Learned estimates of DFT results for real and hypothetical materials (not first-principles results).

ML-r²SCAN run on Mn6Ga2AsN (space group C2/c, #15) finished: E_form = -0.3 eV atom⁻¹
ML-r2SCAN on a learned potential's paths run on CaCoTi2O6 (space group R3, #146), Ti vacancy (V_Ti) diffusion, ion charge: 3, path: the easiest finished: migration barrier = 2.2 eV
ML-HSE run on Mo15F15N3OS (space group P-1, #2) finished: predicted electronic band gap = 1.6 eV
ML-r2SCAN+rVV10 run on Ba12ScPd5Pt2 (space group P4/mmm, #123) finished: E_form = -0.5 eV atom⁻¹
ML-RPBE run on Ca9La8Si12Pt4(001) (space group P4/mmm, #123) finished: oxygen adsorption energy calculated with the RPBE functional = -1.8 eV
ML-r2SCAN+rVV10 run on Cu(SCN)2 (space group P-1, #2) finished: electron band mass = 10 m_e
ML-HSE06 + spin-orbit coupling run on AlAs0.25Sb0.75/Zn0.0625Cd0.9375Se on InAs(001) (remark: this method failed a lab check) finished: conduction band offset (Zn0.0625Cd0.9375Se relative to AlAs0.25Sb0.75) = -1.1 eV
ML-r2SCAN+rVV10 with HSE06 band edges run on monolayer GaS on ZrSiSe (remark: this method failed a lab check) finished: n-SBH = 1.4 eV
ML-HSE06 + spin-orbit coupling run on Al0.625In0.375As/Hg0.5Zn0.5S on a (001) In0.1875Ga0.8125As substrate (remark: this method failed a lab check) finished: valence band offset (Al0.625In0.375As relative to Hg0.5Zn0.5S) = 0.7 eV
ML-r2SCAN with HSE06 band edges run on Ti2Pd on CdZnTe2(001) (remark: this method failed a lab check) finished: n-SBH = 0.6 eV
ML-r²SCAN run on Ru (space group P63/mmc, #194), W at infinite dilution finished: solution energy referenced to the solute's elemental chemical potential = -0.2 eV
ML-r²SCAN run on Al (space group P63/mmc, #194), Mn at infinite dilution finished: solution energy referenced to the solute's elemental chemical potential = -0.5 eV
ML-HSEsol run on ScAgTiO4 (space group P4/nmm) finished: predicted electronic band gap = 3.0 eV
ML-HSE run on TaMn3Nb4Ru4Rh12 (space group Pmn21, #31) finished: predicted electronic band gap = 0.0 eV
ML-r2SCAN+rVV10 run on a-Ti-K-O (cation ratio Ti:K = 61:39) (remark: a learned potential made the glass) finished: E = 57 GPa
ML-r2SCAN with HSE06 band edges run on Mg3ZnO4 (space group P4/mmm, #123), Cl replacing O (remark: further charges may be stable) finished: ε(0/1+) − E_v = 4.5 eV
ML-r2SCAN+rVV10 run on cubic Pd13Te3(111) grown on rhombohedral lanthanum aluminate (0001) (remark: this method failed a lab check) finished: work of separation per unit area = 1.2 J m-2
ML-r2SCAN+rVV10 run on amorphous aluminum-arsenic-selenium (19 at.% Al, 31 at.% As and 50 at.% Se) (remark: a learned potential made the glass) finished: ΔE_f = -0.4 eV atom⁻¹
an ML model of a learned potential run on amorphous germanium-silicon-tellurium-sulfur (12 at.% Ge, 58 at.% Si, 17 at.% Te and 13 at.% S) finished: volumetric mass density = 3.6 g/cm³
ML-r²SCAN run on Y3Cu12Sn (space group P4/nnc, #126) finished: predicted electronic band gap = 0.0 eV
ML-r2SCAN+rVV10 run on Pb(001) on GeO2(0001) (quartz structure) (remark: this method failed a lab check) finished: interface separation energy = 0.3 J m-2
ML-r²SCAN run on TiPdSi (space group Pnma), (001) surface finished: work function = 4.3 eV
ML-r2SCAN+rVV10 run on MnAsPO2 (space group Cm, #8) finished: E_form = -1.3 eV atom⁻¹
ML-r2SCAN+rVV10 run on amorphous Ti89Ge8Si3 oxide (remark: a learned potential made the glass) finished: E = 115 GPa
ML-r2SCAN+rVV10 run on amorphous La45Al33Hf22 oxide (remark: a learned potential made the glass) finished: E = 102 GPa
ML-r²SCAN run on Sn3TiO8(001) (space group Immm, #71) finished: ionization potential = 7.7 eV
ML-r2SCAN, quasi-harmonic to first order run on Ga2Ge2O7 (space group P2/m, #10) finished: r2SCAN-calculated average linear thermal expansivity at room temperature = 4 ×10⁻⁶ K⁻¹
ML-HSE06 + spin-orbit coupling run on AlAs0.6875Sb0.3125/In0.4375Al0.5625As on GaAs(001) (remark: this method failed a lab check) finished: valence band offset (AlAs0.6875Sb0.3125 relative to In0.4375Al0.5625As) = 0.2 eV
ML-r2SCAN+rVV10 run on amorphous Si70Al30 oxynitride with 68% N (remark: a learned potential made the glass) finished: ΔE_f = -1.7 eV atom⁻¹
ML-r2SCAN+rVV10 run on molybdenum(110) on pentatungsten trisilicide (101) (remark: this method failed a lab check) finished: interface separation energy = 4.9 J m-2
ML-r²SCAN run on YRu2P2(010) (space group Fddd, #70) finished: surface formation energy = 1.4 J m-2
ML-r²SCAN run on Sc4In2Si6Pd9Au27 (space group P3m1, #156) finished: plasma frequency = 3.4 eV